Rough figures, taken from calculations and perturbed at random.

Applied to the (Be_Al–C_N) defect complex in AlN, approximate r2SCAN gives the energy of the lowest-lying structure found with net charge -2 and pair distance 3.08 Å, referenced to the closest pair as about -0.24 eV.
We consider the YCuS2 (100)/GaSb (100) interface, for which the approximate r2SCAN+rVV10 with HSE06 band edges ΔE_v (film relative to the substrate) is -1.6 eV.
Method: approximate HSE06; property: impurity segregation energy (interface minus bulk In0.5Al0.5P); structure: Mg replacing Al, Ga or In at the interface of In0.5Al0.5P grown on (001) In0.5Ga0.5P (1.55×10¹⁴ per cm²); value: about -0.18 eV.
At the approximate r2SCAN+rVV10 with HSE06 band edges level, the ΔE_c (film relative to the substrate) for the rhombohedral Al2O3 (0001)/hexagonal MoTe2 (0001) interface is 4.91 eV.
With exchange and correlation described by approximate HSE06, the metastable E_CBM - E(1+/0) for the (In_Zn–V_Se) defect complex in ZnSe is about 0.25 eV.
For the migration energy in the (1 0 0) plane for Co hopping between interstitial positions in monoclinic HfO2 (P2_1/c, no. 14, monoclinic, q = 0, unpaired electrons: 1), the approximate r2SCAN value is about 2.06 eV.
We consider 1L-MoSe2/1L-ZrS2, for which the approximate r2SCAN+rVV10 with HSE06 band edges ΔE_c (top layer relative to the bottom layer) is about 1.01 eV.
The pairing energy (positive if bound) for V_Hf^{4-} + Li_i^{1+} → (V_Hf-Li_i)^{3-} obtained with approximate HSE06 for a vacancy of Hf next to interstitial Li in monoclinic HfO2 (P21/c) (remark: the atom fills the vacancy; v_Hf(-4) may not be converged) is about 4.08 eV.
Within the approximate r2SCAN approximation, the migration barrier for 3D diffusion for vacancy-mediated O diffusion on the Ge sublattice in Ge (q = 0) (remark: At the lowest form or the saddle a carrier is only weakly bound, and spreads over much of the supercell) takes the value about 0.6 eV.
For the ΔE_c (film relative to the substrate) for the WO3 (001)/MgGeN2 (010) interface, the approximate r2SCAN+rVV10 with HSE06 band edges value is -3.69 eV.
The approximate r2SCAN value of the [0 0 1] migration barrier for Ti hopping between interstitial positions in monoclinic Ga2O3 (C2/m, no. 12, β-phase, q = +2) (remark: In r2SCAN a form with the displaced host atom further from the guest, or the host further rearranged, lies up to 0.2 eV below the lowest compact form; In r2SCAN, at the highest saddle, a mostly filled level lies 0.21 eV above the host's conduction edge, so with that method's gap the defect may not hold this charge there; The program warned of excitonic_instability at the lowest form or on the highest hop, so an electronic state may not be the lowest; At the highest saddle the closed shell isn't the lowest electronic state) is 0.87 eV.
The predicted migration energy in the (0 0 1) plane for vacancy-mediated S diffusion on the O sublattice in hexagonal BeO (P6_3mc, no. 186, wurtzite, q = +2), using approximate HSE06, is about 2.18 eV.
